Estimated by a model fitted to DFT

{"formula": "P4/nmm NdSF(001) on P-43m Cu3VSe4(100)", "xc": "ML-r²SCAN+rVV10", "work of separation [J m⁻²]": 0.84}